| compound | symmetry | system | theory | remark | result |
|---|---|---|---|---|---|
| Ca₃CeV₂CuO₁₁ | P2₁/c | evaluated at temperature T = 300 K | ML-DFT-r2SCAN | - | kL (no isotope scattering) 2.04 W m⁻¹ K⁻¹ |
| AlGaAs₂(001) [P4̄m2] [zincblende (100)]/BaTe(100) [Fm3̄m] junction | - | - | ML-r2SCAN+rVV10 with HSE06 band edges | - | valence band step from BaTe to AlGaAs₂ 0.57 eV |
| Cr(110)/NaCl(110) interface | - | - | ML-r2SCAN+rVV10 with HSE06 band edges | - | Schottky barrier to the conduction band 1.68 eV |
| Zn₂SnSb₃ | Cc | - | ML-r2SCAN+rVV10 | - | bulk modulus K 50.3 GPa |
| Bi₂TeO₆(110) [Cmce] grown on NaI(100) [Fm3̄m] | - | - | ML-r2SCAN+rVV10 | this method failed a lab check | work of separation 0.58 J m⁻² |
| YInTe3 | R3m | - | ML-r2SCAN+rVV10 | - | hole effective mass 0.54 m_e |
| InB₃O₆ | P1̄ | B_In center, growth conditions giving the lowest defect formation energy | ML-r2SCAN with HSE06 band edges | further charges may be stable | formation energy with the Fermi level at midgap 1.60 eV |
| Fe₅Si₃/4H-SiC(0001̄) interface | - | - | ML-DFT-r2SCAN | - | interface energy 2.55 J m⁻² |
| melt-quenched amorphous lead lanthanum oxide (Pb₀.₇₄La₀.₂₆O₁.₁₃) | - | - | ML-DFT-r2SCAN | a learned potential made the glass | static k value 19.4 |
| Tl₂Ti₅O₁₁ | C2/m | - | ML-r2SCAN+U | - | shear modulus 41.0 GPa |
| melt-quenched amorphous titanium niobium aluminum oxide (Ti₀.₅₄Nb₀.₃₅Al₀.₁₁O₂.₁₂) | - | - | ML-r2SCAN with HSE06's shift | a learned potential made the glass; this method failed a lab check | predicted band gap energy by the Tauc method 4.10 eV |
| CaPuCl₆ | R3̄ | - | ML-r2SCAN+rVV10 | - | hole effective mass 6.5 m_e |
| Cu(111)/KBr(110) interface | - | - | ML-r2SCAN+rVV10 with HSE06 band edges | - | Schottky barrier to the conduction band 2.30 eV |
| C₈H₁₄O₁₂Sn₂ | P1̄ | - | ML-r2SCAN and r2SCAN+rVV10 | - | εs 4.99 |
| amorphous SiO2/HfO2 with an oxide layer of 75% B and 25% Nb | - | - | ML-DFT-r2SCAN | a learned potential made the glass; this method failed a lab check; the HfO2 is largely crystalline | Vth shift -0.137 V |
| LaW₂As₅ (103̄) | P2₁/c | - | ML-r2SCAN+rVV10 | - | work function φ 4.42 eV |
| Sr3Pd3Co | Cmcm | (150) surface | ML-RPBE | - | RPBE-calculated hydrogen adsorption energy ΔE_H* -0.46 eV |
| Hf₂MgInPoO | P4/nmm | - | ML-DFT-HSE06 | - | predicted band-gap energy 0.00 eV |
| RbLuS₂(101̄1) [R3̄m]/Sr₃Ti₂O₇(001) [I4/mmm] junction | - | - | ML-r2SCAN+rVV10 with HSE06 band edges | - | valence band step from Sr₃Ti₂O₇ to RbLuS₂ -0.56 eV |
| ordered Mg₀.₅Hg₀.₅SnP₂ | I4̄ | - | ML-HSEsol | - | optical permittivity ε_opt 9.8 |
| Ti₂CCl₂ contact to single-layer HfSe₂ | - | - | ML-r2SCAN+rVV10 | - | Wad (unrelaxed) 0.24 J m⁻² |
| FeLaON | C2/m | - | ML-DFT-HSE06 | - | predicted band-gap energy 1.79 eV |
| Bi₂MgRuO₆ (001) | P2₁/c | - | ML-DFT-r2SCAN | - | surface energy σ 0.88 J m⁻² |
| MnCrO4 | Pmn21 | (160) surface | ML-r2SCAN+U | - | ionisation energy 6.76 eV |
| dilead trioxide | Pnma | Pb–O antisite pair, charge: 0 | ML-DFT-r2SCAN | - | close anti-site pair energy 5.91 eV |
| BeSiAsP | I2₁2₁2₁ | Cs_As center, growth conditions giving the lowest defect formation energy | ML-r2SCAN with HSE06 band edges | further charges may be stable | formation energy with the Fermi level at midgap 5.01 eV |
| CuIn3Si2 | Cmcm | - | ML-DFT-r2SCAN | - | predicted band-gap energy 0.00 eV |
| LaAlO₃(0001) [R3̄c] grown on CuAl₂(110) [I4/mcm] | - | - | ML-r2SCAN+rVV10 | this method failed a lab check | work of separation 1.61 J m⁻² |
| Ag11Ti7Si2 | R-3m | - | ML-DFT-r2SCAN | - | shear modulus 40.1 GPa |
| CsSb₅ | Cmmm | - | ML-DFT-HSE06 | - | predicted band-gap energy 0.00 eV |
| ScRhSb₄ | Pmma | migration of the antimony interstitial, path: the easiest | ML-r2SCAN on a learned potential's paths | - | Em 0.36 eV |
| ZnCrSbO₄ | P4/mbm | - | ML-r2SCAN+U | without LO-TO splitting | highest optical phonon frequency at Γ 709 1/cm |